Surrogate-model predictions

formula, method, remark, result
YH2(111) on BaSiO3(001), ML-predicted r2SCAN+rVV10, this method failed a lab check: work of separation, separation work 0.5 J/m^2
K2UO4(001) on RbCaF3(100), ML-predicted r2SCAN+rVV10, -, separation work 1 J/m^2
Ni3C(01-12) on TiRe(111), ML-predicted r2SCAN+rVV10, -, separation work 5.1 J/m^2
Nb5Si3(101) on HfS2(0001), ML-predicted r2SCAN+rVV10, this method failed a lab check: work of separation, separation work 1.6 J/m^2
Nb4AlC3(0001) on TiAl(110), ML-predicted r2SCAN+rVV10, -, separation work 4.2 J/m^2
Mo5Si3(110) on Hf3Te2(001), ML-predicted r2SCAN+rVV10, -, separation work 1 J/m^2
Te(10-10) on Mg3Nb6O11(01-12), ML-predicted r2SCAN+rVV10, -, separation work 1.5 J/m^2
Ti3Al(0001) on ZrTe(10-11), ML-predicted r2SCAN+rVV10, -, separation work 3 J/m^2
AlN(10-10) on CaZn2As2(10-11), ML-predicted r2SCAN+rVV10, -, separation work 1.1 J/m^2
Ti6O(0001) on Ge2ON2(100), ML-predicted r2SCAN+rVV10, this method failed a lab check: work of separation, separation work 4.6 J/m^2
Ti(10-10) on YNbO4(010), ML-predicted r2SCAN+rVV10, this method failed a lab check: work of separation, separation work 2.4 J/m^2
NiMnSb(100) on TaTe4(100), ML-predicted r2SCAN+rVV10, -, separation work 1.5 J/m^2
Fd-3m Y2Ti2O7(110) on P-4m2 AlGaAs2(100) [zincblende (110)], ML-predicted r2SCAN+rVV10, -, separation work 0.8 J/m^2
Fm-3m TiN(100) on P42/mnm MnO2(110), ML-predicted r2SCAN+rVV10, this method failed a lab check: work of separation, separation work 2.6 J/m^2
RbHoSe2(0001) on GaS(0001), ML-predicted r2SCAN+rVV10, -, separation work 0.2 J/m^2
CsICl2(10-11) on PbI2(0001), ML-predicted r2SCAN+rVV10, -, separation work 0.2 J/m^2
TiAl3(001) on hexagonal Co(10-10), ML-predicted r2SCAN+rVV10, -, separation work 4.2 J/m^2
V5Si3(110) on Si(110), ML-predicted r2SCAN+rVV10, this method failed a lab check: work of separation, separation work 3.6 J/m^2
Pm-3m BaSnO3(100) on Fm-3m LiCl(100), ML-predicted r2SCAN+rVV10, -, separation work 0.7 J/m^2
Th(110) on NbAs(103), ML-predicted r2SCAN+rVV10, -, separation work 2.8 J/m^2
C2/c Cu6Sn5(100) on P-6m2 MoC(10-11), ML-predicted r2SCAN+rVV10, -, separation work 2.7 J/m^2
Pt2Si3(0001) on LiGa(111), ML-predicted r2SCAN+rVV10, -, separation work 1.9 J/m^2
Al3Sc(111) on LaAlO3(10−10) (rhombohedral perovskite structure), ML-predicted r2SCAN+rVV10, this method failed a lab check: a work of adhesion's change between two substrates, ideal work of separation (W_sep) 1.3 J/m^2
TaSe3(001) on AuSn4(110), ML-predicted r2SCAN+rVV10, -, separation work 0.6 J/m^2